Estimates, from a fitted model

Columns: ML-estimated fundamental band gap [eV]; ML-estimated modulus of compression [GPa]; ML-estimated characteristic Debye temperature [K]; ML-estimated energy of formation [eV/atom]
Pc CdPbRb2Se4 | 1.66 18.8 140 -0.9
Eu4S13Si3Tl6 | 1.93 30.6 180 -1.2
B0.3Ga0.7P | 2.10 106 510 -0.42
Na5S8Sb3 | 2.04 23.9 230 -0.8
Br9Eu3Li12N8 | 1.96 30.0 240 -1.3
Ca1.8Ba0.2MnAlO5 | 2.14 131 520 -3.0
AsNaS3Tl2 | 2.06 20.6 150 -0.53
Cd4Fe3GdO10 | 2.14 164 390 -1.8
PRb3S11Tb2 | 2.67 25.7 210 -1.3
HgIn2Se1.6Te0.4S2 | 1.60 34.4 170 -0.55
ZnS0.25Te0.75 | 2.25 59 240 -0.69
Ag0.1Li0.9TaO3 | 3.86 147 480 -2.9
BHO | 7.81 12.1 340 -1.3
BaNa2S6Si2 | 3.81 26.7 250 -1.4
Br6K2Ti | 1.76 14.8 150 -1.7
Na0.12Li2.88P | 2.10 32.7 600 -0.75